## amorphous Sb33S12Te55
ML-r2SCAN results
remark: a learned potential made the glass
static dielectric constant: 41.3

## Ta3Rh2GaAl2Sb [I-4m2]
ML-r2SCANh results
estimated band gap: 0.60 eV

## Ge3ZrO5 [Pc]
ML-r2SCAN+U+rVV10 results
estimated band gap: 2.10 eV

## ThRh$_{3}$(10-10) surface [P6$_{3}$/mmc, #194]
an ML model of the study of adsorption in HSE06 (starting from r2SCAN's structures) results
adsorption energy of H by HSE06: -0.88 eV

## lithium carbonate [C2/c, #15], O$_{\mathrm{i}}$ center
ML-r2SCAN with HSE06 band edges results
remark: further charges may be stable
transition level above valence band (0/-1): 3.15 eV

## CaGa$_{4}$O$_{7}$ [C2/c, #15], V$_{\mathrm{Ga}}$ center, under the most favorable growth conditions for the defect
ML-r2SCAN with HSE06 band edges results
remark: further charges may be stable
formation energy with Fermi level in mid gap: 4.88 eV

## amorphous Si80Ta13Y7 oxide
ML-r2SCAN results
remark: a learned potential made the glass
formation energy: -2.98 eV/atom

## non-crystalline Ga$_{26}$Te$_{12}$Se$_{62}$
ML-r2SCAN+D3 results
remark: a learned potential made the glass
estimated gap without tail states: 1.27 eV

## Hf$_{3}$Zn$_{2}$(100) surface [P4/mmm, #123]
an ML model of the study of adsorption in HSE06+D4 (starting from r2SCAN's structures) results
adsorption energy of H by HSE06+D4: -1.16 eV

## non-crystalline Sb$_{20}$Se$_{24}$S$_{56}$
ML-r2SCAN+rVV10 results
remark: a learned potential made the glass
formation energy: -0.02 eV/atom

## hexagonal Hf(10-10) on top of cubic TiNiSn(110)
ML-r2SCAN+rVV10 results
remark: this method failed a lab check
work of separation: 3.59 J/m²

## 1L-MoSe$_{2}$ supported on NiSi$_{2}$(110)
ML-r2SCAN+rVV10 with HSE06 band edges results
remark: this method failed a lab check
electron barrier: 0.99 eV

## Li$_{3}$CoO$_{3}$ [P-1, #2]
ML-r2SCAN+U and HSE06 results
electronic permittivity: 3.43

## amorphous Hf0.8In0.2O2 on 4H-SiC
ML-r2SCAN with hybrid band edges results
remark: a learned potential made the glass; this method failed a lab check
electron barrier: 0.00 eV

## InP–In$_{0.4375}$Al$_{0.1875}$Ga$_{0.375}$As$_{0.875}$Sb$_{0.125}$ heterointerface on InP(001)
ML-HSE06+SOC results
remark: this method failed a lab check
hole barrier from the first layer into the second: -0.51 eV

## ZnZrO3 [Pnma]
ML-r2SCAN results
electron effective mass: 0.55 m_e

## Mg2PbN [P-3m1], neutral nitrogen monovacancy (V_N), in the nitrogen-rich limit
ML-r2SCAN results
formation energy: 2.09 eV

## amorphous Si80B20 oxynitride with 56% N
ML-r2SCAN+rVV10 results
remark: a learned potential made the glass
Young's modulus: 156 GPa

## HgInGaS$_{4}$ [I-4, #82]
ML-r2SCAN and r2SCAN+rVV10 results
electronic permittivity: 6.08

## Fe$_{3}$Pt contact to CdTe(110)
ML-r2SCAN with HSE06 band edges results
remark: this method failed a lab check
electron barrier: 0.12 eV

## 1L-ZrNCl supported on Re(0001)
ML-r2SCAN+rVV10 with HSE06 band edges results
remark: this method failed a lab check
electron barrier: 0.08 eV

## InAs–Al$_{0.25}$Ga$_{0.75}$N heterointerface on GaN(0001)
ML-HSE06+SOC results
remark: this method failed a lab check
hole barrier from the first layer into the second: 1.44 eV

## non-crystalline Ga$_{11}$Si$_{9}$Te$_{80}$
an ML model of a learned potential results
density: 5.21 g/cm³

## tetragonal Hf$_{2}$Si(101) on monoclinic AlNbO$_{4}$(001)
ML-r2SCAN+rVV10 with HSE06 band edges results
remark: this method failed a lab check
electron barrier: 0.46 eV